Estimates, from a fitted model

# ML-estimated Debye temperature [K]; ML-estimated thermal conductivity [W/(m K)]; ML-estimated bulk modulus B [GPa]
Bi$_{1.81}$Pb$_{0.19}$Pd 160 14.1 71
BiCuGeSe [R3m, rhombohedral] 180 1.68 54
In4SnS7 230 1.11 40.8
Al$_{2}$Mo$_{5}$P 440 14.1 229
Zr$_{3}$Bi 180 6.5 94
CoAgAsF 240 16.1 93
Ce$_{2}$Al$_{2}$Cu 260 6.2 62
Cr$_{1.96}$Se$_{2.92}$S$_{0.08}$ [R-3, rhombohedral] 290 2.41 65
Na3FeSb2 210 1.82 26.4
Co$_{4}$GeZn$_{3}$ 440 51 171
TmRh₄Cd 280 20.5 170
NaCo₂As₂ 250 13.0 50
NbSi$_{2}$Rh$_{2}$ 400 20.0 223